Learned estimates of DFT results for real and hypothetical materials (not calculations):

We ran ML-r²SCAN+rVV10 on Fm-3m CaF2 (111) on Aea2 Si2CN4 (100) (remark: this method failed a lab check) and found that its work of separation is 1.12 J/m².
When Im-3m V (100) on R-3m PdCoO2 (0001), lattice match 3 is calculated with ML-r²SCAN+rVV10 (remark: this method failed a lab check), the work of separation is 6.06 J/m².
When P6_3/mmc GaSe (0001) on C2/m BiS2 (10-1) is calculated with ML-r²SCAN+rVV10 (remark: this method failed a lab check), the work of separation is 0.29 J/m².
When P6_3/mmc V2GaC (0001) on F-43m GaAs (110) is calculated with ML-r²SCAN+rVV10 (remark: this method failed a lab check), the work of separation is 3.07 J/m².
When Fm-3m TiC (100) on R-3m KTbS2 (0001) is calculated with ML-r²SCAN+rVV10 (remark: this method failed a lab check), the work of separation is 0.29 J/m².
When P6_3mc MoN (11-20) on Pnma LaInO3 (110) is calculated with ML-r²SCAN+rVV10 (remark: this method failed a lab check), the work of separation is 2.32 J/m².
When Fd-3m LaMg2 (111) on Fm-3m Cu (111) is calculated with ML-r²SCAN+rVV10 (remark: this method failed a lab check), the work of separation is 2.52 J/m².
When Pm-3m YB6 (111) on Fm-3m Cu (100), lattice match 4 is calculated with ML-r²SCAN+rVV10 (remark: this method failed a lab check), the work of separation is 2.36 J/m².